Surrogate-model predictions

Calculations on P-62m Pd2Si(0001) on P63mc GaN(0001)A with estimated r²SCAN+rVV10 (remark: this method failed a lab check: work of separation) yield a W_sep of 2.88 J/m^2.
Calculations on pyrochlore Bi₂Ru₂O₇(111) grown on hexagonal CuS(0001) with estimated r²SCAN+rVV10 yield a W_sep of 1.42 J/m^2.
With estimated r²SCAN+rVV10, we obtain for tetragonal Sn(110) grown on cubic Bi₂Sn₂O₇(110) (remark: this method failed a lab check: work of separation) a W_sep of 0.69 J/m^2.
Calculations on Pa-3 PdSb2(111) on Pm-3m MgAu(111) with estimated r²SCAN+rVV10 yield a W_sep of 2.49 J/m^2.
With estimated r²SCAN+rVV10, we obtain for chalcopyrite CuInTe₂(103) grown on trigonal ZrS₂(0001) a W_sep of 0.28 J/m^2.
With estimated r²SCAN+rVV10, we obtain for P-31m Ta2N(10-10) on P-43m Cu3VS4(110) (remark: this method failed a lab check: work of separation) a W_sep of 2.15 J/m^2.
Calculations on rhombohedral B₁₃C₂(0001) grown on tetragonal TiAl₃(112) with estimated r²SCAN+rVV10 yield a W_sep of 3.91 J/m^2.
With estimated r²SCAN+rVV10, we obtain for Ba(110) on In2O3(110) (bixbyite structure) (remark: this method failed a lab check: a work of adhesion's change between two substrates) a W_sep of 2.45 J/m^2.
With estimated r²SCAN+rVV10, we obtain for tetragonal Zr₅Te₄(100) grown on cubic HfRu(100) a W_sep of 2.82 J/m^2.
With estimated r²SCAN+rVV10, we obtain for α-Al(100) grown on trigonal BaMg₂Sb₂(101̄1) (remark: this method failed a lab check: work of separation) a W_sep of 0.7 J/m^2.
With estimated r²SCAN+rVV10, we obtain for body-centered cubic Nb(110) grown on triclinic CaGe₂O₅(010) (remark: this method failed a lab check: work of separation) a W_sep of 2.5 J/m^2.
Calculations on B2 NdHg(111) grown on β-Co(111) with estimated r²SCAN+rVV10 yield a W_sep of 2.79 J/m^2.
Calculations on hexagonal Hf(0001) grown on cubic RbCl(100) with estimated r²SCAN+rVV10 (remark: this method failed a lab check: work of separation) yield a W_sep of 0.43 J/m^2.
With estimated r²SCAN+rVV10, we obtain for I41md NbP(101) on Pnma SnSe(100) (remark: this method failed a lab check: work of separation) a W_sep of 1.07 J/m^2.
With estimated r²SCAN+rVV10, we obtain for Fm-3m Ac(111) on P63/mmc Sc2O2S(0001) (remark: this method failed a lab check: work of separation) a W_sep of 0.94 J/m^2.
With estimated r²SCAN+rVV10, we obtain for tetragonal TiSb₂(110) grown on face-centered cubic Rh(111) a W_sep of 3.47 J/m^2.
Calculations on orthorhombic Ru₂Si(010) grown on C-type Dy₂O₃(110) with estimated r²SCAN+rVV10 (remark: this method failed a lab check: work of separation) yield a W_sep of 1.6 J/m^2.
With estimated r²SCAN+rVV10, we obtain for Pmn21 Ag3AsS4(010) on Pnnm PtO2(010) a W_sep of 0.85 J/m^2.
With estimated r²SCAN+rVV10, we obtain for cubic MgSe(100) grown on orthorhombic Sr₃P₄(110) a W_sep of 0.53 J/m^2.
With estimated r²SCAN+rVV10, we obtain for tetragonal Ta₂Ni(110) grown on H-phase Ti₂AlN(0001) a W_sep of 4.95 J/m^2.
Calculations on monoclinic HfTe₃(001) grown on CsCl-type YAg(100) with estimated r²SCAN+rVV10 yield a W_sep of 2.3 J/m^2.
With estimated r²SCAN+rVV10, we obtain for Pnma CoB(001) on R-3m MoB2(10-14) a W_sep of 4.4 J/m^2.
With estimated r²SCAN+rVV10, we obtain for Im-3m Nb(100) on Pm-3m HfRu(111) a W_sep of 4.7 J/m^2.
With estimated r²SCAN+rVV10, we obtain for Co(0001) on BaO-terminated BaSnO₃(001) (remark: this method failed a lab check: a work of adhesion's change between two substrates) a W_sep of 0.83 J/m^2.
With estimated r²SCAN+rVV10, we obtain for CrB-type NiB(111) grown on face-centered cubic Rh(110) a W_sep of 4.27 J/m^2.
Calculations on TiSi₂(010) (Cmcm) grown on cubic pyrochlore Ca₂Nb₂O₇(110) with estimated r²SCAN+rVV10 (remark: this method failed a lab check: work of separation) yield a W_sep of 1.85 J/m^2.
Calculations on W(110) on O-terminated PdCoO₂(0001) with estimated r²SCAN+rVV10 (remark: this method has passed no lab check, and failed one on pairs that react) yield a W_sep of 4.35 J/m^2.
With estimated r²SCAN+rVV10, we obtain for NaCl-type ErAs(100) grown on orthorhombic Ru₄Si₃(001) a W_sep of 2.33 J/m^2.
With estimated r²SCAN+rVV10, we obtain for cubic Ta₃Al₂C(110) grown on cubic Y₂Ti₂O₇(110) (remark: this method failed a lab check: work of separation) a W_sep of 1.91 J/m^2.
Calculations on body-centered cubic V(111) grown on pyrochlore Bi₂Ru₂O₇(111) with estimated r²SCAN+rVV10 yield a W_sep of 5.15 J/m^2.
With estimated r²SCAN+rVV10, we obtain for hexagonal Ta₂GaC(0001) grown on orthorhombic YGe(001) a W_sep of 3.06 J/m^2.
With estimated r²SCAN+rVV10, we obtain for tetragonal VNi₃(001) grown on trigonal CaMg₂Bi₂(0001) (remark: this method failed a lab check: work of separation) a W_sep of 2 J/m^2.